Estimates from a network trained on simulations for known or invented materials (not first-principles results)

| Crystal | Space group | Theory | Absorption cross section per unit volume of a small sphere in water from 400 to 700 nm [μm²/μm³] |
|---|---|---|---|
| BaAu<sub>9</sub>Zn<sub>3</sub> | C2/m | ML-r2SCAN | 23.8 |
| SrIrPtRh<sub>2</sub> | P4/nmm | ML-r2SCAN | 14.6 |
| SrIn<sub>4</sub>Ga<sub>3</sub>Ag<sub>2</sub>Pt<sub>2</sub> | Fm-3m | ML-r2SCAN | 14.6 |
| Y<sub>6</sub>Ga<sub>3</sub>AgGe<sub>2</sub>Pd<sub>3</sub> | C2/m | ML-r2SCAN | 18.7 |